Ti4Ru5Au in Cm
functional: ML-r²SCAN
A^U: 0.209

GeLa6Te5 in C2/m
functional: ML-r2SCAN+rVV10
A^U: 2.76

Ce2Pr2In2Pd7Rh7 in I4/mmm
functional: ML-r²SCAN
A^U: 0.35

AsLa2SbTb2 in I4mm
functional: ML-r2SCAN+rVV10
A^U: 0.32

IrRhW2 in Amm2
functional: ML-r²SCAN
A^U: 0.247

B6Ho2Ni3 in Cmmm
functional: ML-r²SCAN
A^U: 0.064

Ba4Bi3Sb3Sr2 in Pm
functional: ML-r2SCAN+rVV10
A^U: 0.48

Pd3Ru in Pm-3m
functional: ML-r²SCAN
A^U: 0.85

GePt6Rh in P4/mmm
functional: ML-r²SCAN
A^U: 0.44

Ca8Co32Sn7GeAs32 in P4/mmm
functional: ML-r²SCAN
A^U: 0.233

AgCuPbSb2 in P4/nmm
functional: ML-r2SCAN+rVV10
A^U: 0.90

La8SnC5 in I-4
functional: ML-r2SCAN+rVV10
A^U: 0.48

Au2Pd in I4/mmm
functional: ML-r²SCAN
A^U: 1.86

GaHf4Zn5 in C2/m
functional: ML-r²SCAN
A^U: 1.49

Au3B6GaLa2Mg4Sr2 in P31m
functional: ML-r²SCAN
A^U: 0.91

AuMnMoO52Ru11 in I41md
functional: ML-r2SCAN+U
A^U: 1.16

O6ScSi2 in P-6c2
functional: ML-r²SCAN
A^U: 0.92

Ge4Sc5Ti in P4/mmm
functional: ML-r²SCAN
A^U: 0.72

IrNiO6Sn2 in P21/c
functional: ML-r2SCAN+U
A^U: 0.40

Cr16Hf3ScTa4 in Imm2
functional: ML-r²SCAN
A^U: 0.109

Al3ZnNi6Bi8Pt18 in P-62m
functional: ML-r²SCAN
A^U: 0.42

Ti6Ni7 in R-3m
functional: ML-r²SCAN
A^U: 0.132

EuO7Si2V in C2
functional: ML-r2SCAN+U
A^U: 0.73

Ca2CrLaO in P4/mmm
functional: ML-r²SCAN
A^U: 0.29

BaCa2Mg3 in P4/mmm
functional: ML-r²SCAN
A^U: 3.5

B4MgPd4 in P42/nmc
functional: ML-r²SCAN
A^U: 1.06

CaBa3Ga2 in Pmc21
functional: ML-r²SCAN
A^U: 0.88

Cu4Ga6Hf3Pd17Sc6 in P-6m2
functional: ML-r²SCAN
A^U: 0.198

Ba3Nb2Os5Se2 in C2/m
functional: ML-r²SCAN
A^U: 2.05

Ba2CrMgO6 in Fm-3m
functional: ML-r²SCAN
A^U: 0.43

Mn2TiSi in P4/mmm
functional: ML-r²SCAN
A^U: 1.19

Ta2WNi9 in P4/mmm
functional: ML-r²SCAN
A^U: 0.52